Machine-learning estimates, not calculations

{"compound": "C", "space_group": "Fd-3m", "system": "defect pair of a substitutional Cl atom and a substitutional Si atom", "method": "estimated DFT-HSE06", "remark": "shallow levels aren't counted", "trap level E_t − E_v (+1/0) [eV]": 3.5}
{"compound": "rutile SnO2", "system": "defect pair of Zn substituting for Sn and an interstitial Be atom", "method": "estimated DFT-HSE06", "association energy for E_F at the CBM (energy released on pairing) [eV]": 2.67}
{"compound": "α-quartz GeO2", "system": "defect pair of Cl substituting for O and an interstitial H atom", "method": "ML-estimated DFT-HSE06", "association energy for E_F at the CBM (energy released on pairing) [eV]": 1.4}
{"compound": "cubic Sc2O3", "system": "defect pair of Ba substituting for Sc and F substituting for O", "method": "surrogate DFT-HSE06", "association energy for Ba(Sc)′ + F(O)• -> (Ba(Sc)–F(O))× (energy released on pairing) [eV]": 0.69}
{"compound": "zinc-blende Si0.5Ge0.5", "system": "defect pair of an interstitial Co atom and the Si self-interstitial, alloy with ordered site occupancy", "method": "estimated DFT-HSE06", "association energy for neutral pair from neutral constituents (energy released on pairing) [eV]": 0.87}
{"compound": "zinc-blende BAs", "system": "C diffusing interstitially, q=+2", "method": "ML-estimated DFT-HSE06", "migration barrier [eV]": 1.29}
{"compound": "AlN", "system": "defect pair of Mg substituting for Al and Sn substituting for Al", "method": "estimated DFT-HSE06", "association energy for Mg(Al)× + Sn(Al)• -> (Mg(Al)–Sn(Al))• (energy released on pairing) [eV]": 0.11}
{"compound": "CuAu-type In0.5Ga0.5As", "system": "defect pair of Mo substituting for Ga and Sn substituting for Ga, alloy with ordered site occupancy", "method": "ML-estimated DFT-HSE06", "association energy for Mo(Ga)• + Sn(Ga)• -> (Mo(Ga)–Sn(Ga))•• (energy released on pairing) [eV]": -0.24}
{"compound": "m-HfO2", "system": "defect pair of Al substituting for Hf and Mo substituting for Hf", "method": "estimated DFT-HSE06", "association energy for Al(Hf)× + Mo(Hf)•• -> (Al(Hf)–Mo(Hf))•• (energy released on pairing) [eV]": 0.31}
{"compound": "4H-SiC", "system": "defect pair of Cl substituting for C and an interstitial Fe atom", "method": "ML-DFT-HSE06", "association energy for Cl(C)× + Fe(i)× -> (Cl(C)–Fe(i))× (energy released on pairing) [eV]": 1.04}
{"compound": "ZrSiO4", "space_group": "I41/amd", "system": "Se migration by the vacancy mechanism, zircon-type, on O's site, paired with a vacancy of O, charge -2", "method": "ML-predicted DFT-r2SCAN", "migration barrier [eV]": 4.2}
{"compound": "wurtzite GaN", "space_group": "P63mc", "system": "interstitial H next to interstitial Na", "method": "ML-DFT-HSE06", "association energy for H(i)′ + Na(i)• -> (H(i)–Na(i))× (energy released on pairing) [eV]": 0.92}
{"compound": "Si", "system": "defect pair of a substitutional Cu atom and a substitutional N atom", "method": "surrogate DFT-HSE06", "remark": "shallow levels aren't counted", "trap level E_t − E_v (0/−1) [eV]": 0.55}
{"compound": "m-ZrO2", "system": "defect pair of N substituting for O and the O self-interstitial", "method": "ML-predicted DFT-HSE06", "remark": "shallow levels aren't counted", "trap level E_t − E_v (−1/−3) [eV]": 2.89}
{"compound": "ZnO", "system": "defect pair of Y substituting for Zn and an interstitial N atom", "method": "surrogate DFT-HSE06", "association energy for E_F at the CBM (energy released on pairing) [eV]": 1.08}
{"compound": "zinc-blende GaAs", "space_group": "F-43m", "system": "La on Ga's site next to interstitial Cr", "method": "ML-predicted DFT-HSE06", "remark": "shallow levels aren't counted", "trap level E_t − E_v (+2/+1) [eV]": 0.19}